# Output of a DFT surrogate for materials that may not exist

Task: estimate the ML-r2SCAN+rVV10 result for Cd(0001) in contact with Mo5Si3(101) (remark: this method failed a lab check).
Answer: interfacial work of separation 2.03 J/m^2

Task: estimate the ML-r2SCAN+rVV10 result for Zn(0001) on RhSi(001) (FeSi structure) (remark: this method failed a lab check).
Answer: interfacial work of separation 1.77 J/m^2